Throughout this document, values are a machine-learned model's estimates of what the named functional would produce, not calculations or measurements. Some random noise has been added.

For Au on the Al sublattice paired with Co occupying one Al site at nearest-neighbour distance in wurtzite AlN (remark: all defects neutral), ML-estimated HSE06 gives the defect-pair binding energy as about 1.6 eV.
ML-estimated HSE06 puts the pair binding energy (neutral charge states, negative if unbound) for the nearest-neighbour configuration of one Al atom in an interstitial position and C substituting for Al in α-Al2O3 at 4.0 eV.
System: Al at an interstitial site and substitutional Hf on the Si site in adjacent positions in the SiGe, ordered as zinc blende (the real alloy is random) lattice (remark: all defects neutral); functional: ML-estimated HSE06; defect-defect binding energy: about 3.0 eV.
Property: binding energy (energy released when two neutral defects form a neutral pair); system: Cl at an interstitial site and a single Se atom replacing O in adjacent positions in the rock-salt MgO lattice; ML-estimated HSE06 value: 0.58 eV.
Evaluating the defect-pair binding energy for a single Ag atom replacing Zn in the first coordination shell of P on the O sublattice in ZnO (remark: all defects neutral) with ML-estimated HSE06 gives 1.2 eV.
For the relaxed separation work (lower of the values for leaving the impurity on the film or on the substrate) of baryte-type BaSO4(100) coated with Au(111), with a sheet density of 1.1e15 Mg atoms per cm² at the boundary (remark: this method failed a lab check: a work of adhesion's change between two substrates), ML-estimated r2SCAN+rVV10 yields 0.5 J/m2.
Going by ML-estimated r2SCAN+rVV10, the relaxed work of separation for the TiN(001)/HfO2(101) (tetragonal zirconia structure) interface with F at 4.5 atoms per nm² (remark: this method failed a lab check: a work of adhesion's change between two substrates) should be 1.5 J/m².
ML-estimated r2SCAN predicts the interface segregation energy for B at an interstitial site located at the Si(110)/HfGe2 (C49) boundary (remark: an idealized interface) to be about -4.67 eV.
In the case of a single Cr interstitial at the ErSi/Ge(110) interface (remark: an idealized interface), the energy of segregation (dopant at the optimal interface site minus dopant in the semiconductor) from ML-estimated r2SCAN is -2.95 eV.
Modelling the Nb-on-Al substitution immediately neighbouring Te substituting for O in θ-Al2O3 with ML-estimated HSE06, one finds that the defect-pair binding energy (all species neutral, positive for attraction) is about 0.2 eV.
Q: What is the ML-estimated HSE06 neutral-pair binding energy for an interstitial Na atom and interstitial Hf in adjacent positions in the fluorite CeO2 lattice? A: 1.5 eV.
In the ML-estimated HSE06 description of the complex formed when one Zn atom in an interstitial position joins a cluster of one N substituted next to a vacancy in germanium, the interstitial trapping energy (energy before capture minus energy after, neutral charge states throughout) is about 4.6 eV.
